| compound | space group | case | functional | remark | result |
|---|---|---|---|---|---|
| Mn₃Cr₂NiO₉ | R3, #146 | - | ML-PBEsol+U | - | ε_inf 9.2 |
| Th3SiPON | R3m | (11-26) surface | ML-RPBE | - | ΔE_ads(CO) at the RPBE level -1.15 eV |
| HfTiO4 | P6322 | (10-11) surface | ML-r2SCAN meta-GGA | - | surface energy γ 1.07 J/m^2 |
| AuIn₂ (111)/1L Bi₂Te₃ | - | - | ML-r2SCAN+rVV10 with HSE06 band edges | this method failed a lab check | Schottky barrier to the conduction band -0.75 eV |
| film of TiNi on Ga₂AsP (110) | - | - | ML-r2SCAN meta-GGA | - | interfacial energy 0.10 J/m^2 |
| LaV₂NbN₆ | P2₁, #4 | - | ML-HSE06 hybrid DFT | - | estimated band-gap energy 2.08 eV |
| Fe₃(SeO₄)₄·14H₂O | P1̄, #2 | (102) face | ML-RPBE | - | ΔE_ads(CO) at the RPBE level -0.22 eV |
| Ga9Sb7Se9 | P4mm | - | ML-r2SCAN meta-GGA | - | ε_inf 8.9 |
| Tl₂Mn₃Te₆ | C2/m, #12 | single Tl ↔ Mn site swap, charge: 0 | ML-r2SCAN meta-GGA | - | energy cost of swapping two nearby atoms 0.75 eV |
| Ca₃Fe₃(PO₄)₄ | P2₁/c, #14 | - | ML-r2SCAN and HSE06 | - | ε_inf 2.86 |
| β-AlIn₀.₅Ga₀.₅O₃–β-Al₀.₅In₀.₂₅Ga₁.₂₅O₃ heterointerface (substrate: β-Al₀.₅Ga₁.₅O₃(001)) | - | - | an ML model of a dielectric-dependent hybrid + spin-orbit coupling | this method failed a lab check | valence band offset E_v(β-AlIn₀.₅Ga₀.₅O₃) − E_v(β-Al₀.₅In₀.₂₅Ga₁.₂₅O₃) 0.00 eV |
| Zn2Si | Fm-3m | Zn migration by the vacancy mechanism, charge: 2, path: the easiest | ML-r2SCAN on a learned potential's paths | - | migration energy 0.36 eV |
| La₂W₂Si₂C | C2/m, #12 | - | ML-r2SCAN meta-GGA | - | bulk modulus K 121 GPa |
| BaCoIn4 | Pmma | In migration by the interstitial mechanism, path: the easiest | ML-r2SCAN on a learned potential's paths | - | migration energy 0.24 eV |
| Nb (110) on top of rock salt-type HfC (110) | - | - | ML-r2SCAN+rVV10 | this method failed a lab check | ideal work of separation (W_sep) 4.95 J/m^2 |
| Ca₉Mn₂Si₂As₂P₈ | P4/nmm, #129 | - | ML-r2SCAN meta-GGA | without LO-TO splitting | highest phonon wavenumber at q = 0 (without LO–TO splitting) 476 cm-1 |
| Y₆CrGe₄Te₅S₂ | I4mm, #107 | - | ML-r2SCAN+rVV10 | - | intraband plasma frequency 3.26 eV |
| RbCu₂Al₃O₆ | R3̄m, #166 | neutral O vacancy (V_O), in the oxygen-rich limit | ML-r2SCAN meta-GGA | - | ΔE_f 5.89 eV |
| Sr₂TeF₄Br₂ | C2/m, #12 | - | ML-r2SCAN+rVV10 | - | valence-band hole effective mass 1.70 m_e |
| BiI₃ (0001)/RbDyO₂ (0001) junction | - | - | ML-r2SCAN+rVV10 with HSE06 band edges | 4f levels left out | valence band offset E_v(BiI₃) − E_v(RbDyO₂) -1.90 eV |
| C₁₇H₁₆HgO₂S₂ | P2₁, #4 | - | ML-r2SCAN+rVV10 | - | valence-band hole effective mass 6.6 m_e |
| K dissolved in Ir at 700 K | - | - | ML-r2SCAN meta-GGA | - | GB segregation free energy -2.11 eV |
| SrLaO(BO₃) | Pnma, #62 | Srᵢ migration, ion charge: 2, path: the easiest | ML-r2SCAN on a learned potential's paths | - | migration energy 0.43 eV |
| TiAl(101) on MoC(10−11) (tungsten carbide structure) | - | - | ML-r2SCAN+rVV10 | this method failed a lab check | ideal work of separation (W_sep) 3.90 J/m^2 |
| amorphous Si₂₇.₂Bi₈.₁O₆₀.₈N₃.₉ | - | - | ML-r2SCAN with HSE06's shift | a learned potential made the glass; this method failed a lab check | estimated optical band gap (Tauc) 4.51 eV |
| Dy₃InSe₆ | Pnnm, #58 | - | ML-r2SCAN meta-GGA | - | valence-band hole effective mass 0.84 m_e |
| Y3CBi | Pm-3m | (310) surface | ML-r2SCAN meta-GGA | - | electron work function 2.90 eV |
| AlGaN (81.25% Al)–In₀.₁₈₇₅Al₀.₅Ga₀.₃₁₂₅N heterointerface (substrate: GaN(0001)) | - | - | ML-HSE06 + spin-orbit coupling | this method failed a lab check | conduction band offset E_c(In₀.₁₈₇₅Al₀.₅Ga₀.₃₁₂₅N) − E_c(Al₀.₈₁₂₅Ga₀.₁₈₇₅N) -1.02 eV |
| Sr₂GaAlS₅ | Cmc2₁, #36 | N-on-S substitution (N_S) | ML-DD-RSH-CAM | further charges may be stable | (-1/0) acceptor level above the valence band 1.71 eV |
| NaHoS₂ (0001)/BaMg₂P₂ (0001) junction | - | - | ML-r2SCAN+rVV10 with HSE06 band edges | 4f levels left out | valence band offset E_v(NaHoS₂) − E_v(BaMg₂P₂) -1.39 eV |
| Cs₂CdCeO₄ | P2/m, #10 | - | ML-r2SCAN meta-GGA | - | valence-band hole effective mass 1.73 m_e |
| amorphous Zr-Ta-O (cation ratio Zr:Ta = 75:25) | - | - | ML-r2SCAN+rVV10 | a learned potential made the glass | formation energy per atom -3.50 eV per atom |